Task: estimate the ML-r2SCAN+rVV10 result for CaF₂(111) [Fm-3m] on Ba₃Nb₂O₈(0001) [R-3m] (remark: this method failed a lab check).
Answer: ideal work of separation (W_sep) 0.41 J/m²

Q: What does ML-r2SCAN with HSE06 band edges give for the ZrMo₂/Si(001) interface, with P segregated at the interface (remark: this method failed a lab check)?
A: The n-type Schottky barrier height is 0.33 eV.

Task: estimate the ML-r2SCAN+rVV10 result for P₂Si₂Sr [P4₂mc] (at 300 K).
Answer: isotopically pure κph 2.90 W/m-K

Q: What does ML-r2SCAN give for GaTe₂Tl [C2]?
A: The r2SCAN electronic dielectric constant is 10.5.

Task: estimate the ML model of a dielectric-dependent hybrid + SOC result for the β-Ga₂O₃/β-Al₁.₂₅In₀.₅Ga₀.₂₅O₃ heterojunction on β-In₀.₂₅Ga₁.₇₅O₃(001) (remark: this method failed a lab check).
Answer: valence band offset ΔEv (positive if lower in β-Al₁.₂₅In₀.₅Ga₀.₂₅O₃) 0.20 eV

Q: What does ML-r2SCAN give for Cr₆Ge₆Zr [P6/mmm]?
A: The plasma energy ħω_p is 2.01 eV.

Q: What does ML-PBEsol give for a (010) slab of CuN₃NbZr [Cmcm]?
A: The E_surf is 1.28 J/m².

Task: estimate the ML-r2SCAN result for C₃PdPt₆ [P1].
Answer: plasma energy ħω_p 3.56 eV

Q: What does ML-r2SCAN with HSE06 band edges give for the LaIr₂/BeTe(110) interface (remark: this method failed a lab check)?
A: The n-type Schottky barrier height is 1.58 eV.

Q: What does ML-HSE06 + SOC give for the Ga₀.₄₃₇₅In₀.₅₆₂₅As/AlSb heterojunction on GaSb(001) (remark: this method failed a lab check)?
A: The valence band offset ΔEv (positive if lower in AlSb) is -0.03 eV.

Q: What does ML-HSE06 give for Ag₁₆CuIn₁₅Po₂₄Se₈ [P1]?
A: The predicted energy gap is 0.12 eV.

Q: What does ML-HSE06 give for Ga₃InO₁₂RhSc₃ [Ia-3d]?
A: The predicted energy gap is 3.74 eV.